Surrogate-model predictions

1. P6$_3$/mmc SrAgP (10$\bar{1}$0) on top of I4/mmm Sr$_2$ZnN$_2$ (001): surrogate r²SCAN+rVV10 work of separation (WoS) 0.7 J/m^2
2. R$\bar{3}$m PtCoO$_2$ (01$\bar{1}$2) on top of F$\bar{4}$3m LuNiSb (110): surrogate r²SCAN+rVV10 (remark: this method failed a lab check: work of separation) work of separation (WoS) 2.9 J/m^2
3. Ir(111) on Si2N2O(010) (sinoite structure): surrogate r²SCAN+rVV10 (remark: this method failed its lab check) interfacial cleavage energy 2.3 J/m^2
4. Fm$\bar{3}$m AcH$_2$ (111) on top of Fm$\bar{3}$m Rb$_2$PbCl$_6$ (110): surrogate r²SCAN+rVV10 (remark: this method failed a lab check: work of separation) work of separation (WoS) 2.7 J/m^2